ML-HSE06 predicts that monoclinic AuRbSiS3 (C2/m, No. 12) has a predicted smallest direct gap of 2.96 eV. ML-r2SCAN+rVV10 gives triclinic Al2LiCsTe2S2 (P-1, No. 2) a predicted smallest direct gap of 3.10 eV. ML-HSE06 predicts that tetragonal MnZn2K3F9 (P4/mmm, No. 123) has a predicted smallest direct gap of 4.86 eV. ML-HSE06 predicts that monoclinic InSe3 (P2/c, No. 13) has a predicted smallest direct gap of 1.29 eV.